ML estimates for possibly hypothetical materials.

## RhTe2 contact to 1L-SnS
ML-r2SCAN+rVV10 with HSE06 band edges results
remark: this method failed a lab check
electron injection barrier: 1.53 eV

## monolayer HfSe2 on Ti(10-10)
ML-r2SCAN+rVV10 with HSE06 band edges results
remark: this method failed a lab check
electron injection barrier: 0.37 eV

## monolayer MoSSe (S side down) on NiTe2
ML-r2SCAN+rVV10 with HSE06 band edges results
remark: this method failed a lab check
electron injection barrier: 0.40 eV

## HfSiS contact to 1L-PtS2
ML-r2SCAN+rVV10 with HSE06 band edges results
remark: this method failed a lab check
electron injection barrier: 0.66 eV

## TiS2 contact to 1L-MoS2
ML-r2SCAN+rVV10 with HSE06 band edges results
remark: this method failed a lab check
electron injection barrier: 1.61 eV

## Pb(111) contact to 1L-HfS2
ML-r2SCAN+rVV10 with HSE06 band edges results
remark: this method failed a lab check
electron injection barrier: 0.25 eV

## monolayer MoS2 on Tl(0001)
ML-r2SCAN+rVV10 with HSE06 band edges results
remark: this method failed a lab check
electron injection barrier: 0.22 eV

## Sn(100) contact to 1L-Bi2Te3
ML-r2SCAN+rVV10 with HSE06 band edges results
remark: this method failed a lab check
electron injection barrier: -0.65 eV

## Sn(100) contact to 1L-BiOCl
ML-r2SCAN+rVV10 with HSE06 band edges results
remark: this method failed a lab check
electron injection barrier: -0.23 eV

## AuIn2(111) contact to 1L-MoSe2
ML-r2SCAN+rVV10 with HSE06 band edges results
remark: this method failed a lab check
electron injection barrier: 0.61 eV

## Ag(100) contact to 1L-h-BN
ML-r2SCAN+rVV10 with HSE06 band edges results
remark: this method failed a lab check
electron injection barrier: 2.47 eV

## monolayer GaSe on Co(10-10)
ML-r2SCAN+rVV10 with HSE06 band edges results
remark: this method failed a lab check
electron injection barrier: 0.76 eV

## monolayer SnSe2 on Al(110)
ML-r2SCAN+rVV10 with HSE06 band edges results
remark: this method failed a lab check
electron injection barrier: 0.43 eV

## Cu(111) contact to 1L-WSe2
ML-r2SCAN+rVV10 with HSE06 band edges results
remark: this method failed a lab check
electron injection barrier: 0.65 eV

## monolayer phosphorene on Cu(110)
ML-r2SCAN+rVV10 with HSE06 band edges results
remark: this method failed a lab check
electron injection barrier: 0.44 eV

## monolayer MoSSe (Se side down) on Td-MoTe2
ML-r2SCAN+rVV10 with HSE06 band edges results
remark: this method failed a lab check
electron injection barrier: 1.07 eV